ML-HSE06 gives O vacancy in In2SnO4 in Pc (remark: further charges may be stable) a (0/+1) charge transition level above the VBM of 0.86 eV.
ML-r²SCAN predicts that a (011)-oriented surface of orthorhombic Zr2AlCuGeIr4 in Amm2 has a surface formation energy of 2.08 J/m2.
ML-r2SCAN+rVV10 with HSE06 band edges predicts that mercury on the indium site in monoclinic Al2In2HgTeAs4 in Pm (in the growth that favours it most) (remark: further charges may be stable) has a midgap formation energy of 0.28 eV.
ML-r²SCAN predicts that tetragonal intermetallic Ti2Re3Pt in P4/mmm has an estimated VBM–CBM gap of 0.00 eV.
ML-r²SCAN predicts that tetragonal lutetium titanium arsenide (LuTiAs) in P4/nmm has an estimated VBM–CBM gap of 0.00 eV.
ML-r2SCAN with HSE06 band edges predicts that Ir2P on a SiGe(110) substrate (remark: this method failed a lab check) has a Φ_Bn of 0.71 eV.
ML-r2SCAN with HSE06's shift predicts that non-crystalline Si35Zr2.2O39.6N23.2 (remark: a learned potential made the glass; this method failed a lab check) has an estimated Tauc gap energy E_T of 4.22 eV.
ML-r²SCAN predicts that orthorhombic lanthanum aluminum arsenide (LaAl2As3) in Cmc21 has a modulus of rigidity of 30.2 GPa.
ML-r2SCAN+rVV10 predicts that non-crystalline In20.1Nb8.3Ta5.2Ga1O65.4 (remark: a learned potential made the glass) has an E of 98 GPa.
ML-r²SCAN gives a neutral tellurium monovacancy in cubic Zn4Te3S in P-43m (Te-rich) a formation energy of 3.31 eV.
ML-r²SCAN predicts that the Al3Nb/amorphous Al2O3 interface, with 7 interfacial O atoms per nm² (remark: a learned potential made the glass) has an ideal work of separation with unrelaxed surfaces of 2.20 J/m2.
ML-r²SCAN gives the ReOs/amorphous Al2O3 interface, with 7 interfacial O atoms per nm² (remark: a learned potential made the glass) an ideal work of separation with unrelaxed surfaces of 1.51 J/m2.
ML-r2SCAN with HSE06 band edges predicts that ScZn on an InGaAs2(001) substrate (remark: this method failed a lab check) has a Φ_Bn of -0.30 eV.
ML-r2SCAN+rVV10 predicts that bilayer Na2WS4 (remark: this method failed a lab check) has a work of separation W_sep of 0.218 J/m2.
ML-HSE06 gives a (110)-oriented surface of triclinic magnesium tin oxide (MgSn2O5) in P-1 (from the bulk band edges) an ionisation energy of 7.99 eV.
ML-r2SCAN+U predicts that monoclinic yttrium chromium titanium oxide (Y2CrTiO6) in P21/c has a ΔE_f of -3.42 eV/atom.
ML-r²SCAN predicts that trigonal titanium molybdenum niobium arsenide (TiMo3Nb2As4) in P3m1 has an estimated VBM–CBM gap of 0.00 eV.
ML-HSE06 gives Fr2KRuF6 in Fm-3m an estimated VBM–CBM gap of 2.75 eV.
ML-r²SCAN gives tetragonal sodium niobium vanadium oxide (Na2NbVO6) in P4mm a conduction-band effective mass of 0.97 m₀.
ML-r²SCAN predicts that Li5PO in I4/mmm has a modulus of rigidity of 47.3 GPa.
an ML model of a dielectric-dependent hybrid + spin-orbit coupling gives the interface of Ba0.5Sr0.5HfO3 with LaGaO3, pseudomorphic on SrTiO3(001) (remark: this method failed a lab check) an E_v(Ba0.5Sr0.5HfO3) - E_v(LaGaO3) of -0.27 eV.
ML-r²SCAN predicts that YS on a BP(001) substrate has an interface energy per unit area of 0.64 J/m2.
ML-r²SCAN predicts that Mg2AuCo3 in P4/mmm has an estimated VBM–CBM gap of 0.00 eV.
ML-r2SCAN+rVV10 with HSE06 band edges predicts that I41/a ZrGeO4(103) on P-3m1 SrZn2P2(10-11) has an E_v(ZrGeO4) - E_v(SrZn2P2) of -3.27 eV.